Estimates for ideal, clean interfaces

surrogate r2SCAN+rVV10 predicts that P-6m2 NbN(10-10) on Pm-3m BaMoO3(111) has an ideal work of separation of 3 J m-2.
surrogate r2SCAN+rVV10 gives body-centered tetragonal In(001) on top of bcc W(100) an ideal work of separation of 3.6 J m-2.